Estimates, from a fitted model

# ML-estimated highest phonon frequency [meV]; ML-estimated polycrystalline bulk modulus [GPa]; ML-estimated melting point T_m [K]
TaBr2O0.95S0.05, 86 37.9 1006
Na2CoAsO4F, 120 67 1220
FeO(NO3), 180 40.5 750
SnMo2O8, 120 44.0 1159
Rb2TiPb3F18, 79 15.3 678
Cs2LiBiCl6, 36 19.9 830
CaMn5O8, 85 159 1758
DyZnO3, 80 161 1891